{"formula": "Sn5Sb", "sg": "Cmmm", "xc": "ML-r²SCAN", "free-carrier plasma frequency [eV]": 8.95}
{"formula": "La2SnSc4Se", "sg": "P2/m, monoclinic", "xc": "ML-r²SCAN+rVV10", "shear elastic modulus [GPa]": 32.9}
{"formula": "AlNiLa2O6", "sg": "C2/m, monoclinic", "xc": "ML-r²SCAN+U", "electron effective mass m* [m_e]": 1.47}
{"formula": "Mg3Zr3N", "sg": "Fd-3m", "xc": "ML-r²SCAN+rVV10", "bulk elastic modulus [GPa]": 91}
{"formula": "Pu2LiK3S6", "sg": "C2/m, monoclinic", "xc": "ML-r²SCAN+rVV10", "E_form [eV per atom]": -1.73}
{"formula": "monoclinic TaAs2 (20-1) on top of chalcopyrite AgInTe2 (110)", "xc": "ML-r²SCAN+rVV10 with HSE06 band edges", "remark": "this method failed a lab check", "electron injection barrier [eV]": 0.14}
{"formula": "(210) V7Ti8 surface", "sg": "P42/mnm, tetragonal", "xc": "ML-r²SCAN", "surface energy [J m⁻²]": 2.13}
{"formula": "ScCrRh4In2", "sg": "P4/mmm", "xc": "ML-r²SCAN", "predicted bandgap [eV]": 0.00}
{"formula": "LuAgSiS4", "sg": "I-4, tetragonal", "xc": "ML-r²SCAN", "ε∞ (r2SCAN)": 5.52}
{"formula": "Zn6Ga2O", "sg": "P-3m1", "case": "(0001) surface", "xc": "ML-r²SCAN+rVV10", "surface energy [J m⁻²]": 0.58}
{"formula": "ErSi2C2", "sg": "P4/mbm, tetragonal", "xc": "ML-r²SCAN", "free-carrier plasma frequency [eV]": 4.41}
{"formula": "Bi2Cs3F9", "sg": "P-3m1, trigonal", "case": "Pb incorporated on the Bi sublattice (PbBi)", "xc": "ML-r²SCAN+rVV10 with HSE06 band edges", "remark": "further charges may be stable", "(-/0) charge transition level above the VBM [eV]": 1.69}
{"formula": "Ba4TiSn3Si12O36", "sg": "P312", "xc": "ML-r²SCAN", "ε∞ (r2SCAN)": 2.88}
{"formula": "PtTe2 monolayer/CuZn (110)", "xc": "ML-r²SCAN+rVV10 with HSE06 band edges", "remark": "this method failed a lab check", "electron injection barrier [eV]": 0.75}
{"formula": "Cl in Al at 850 K", "xc": "ML-r²SCAN", "segregation free energy at grain boundaries (ΔF_seg) [eV]": -1.39}
{"formula": "Sr7YAs8Ru8", "sg": "Pnma, orthorhombic", "xc": "ML-GGA-PBEsol", "shear elastic modulus [GPa]": 39.9}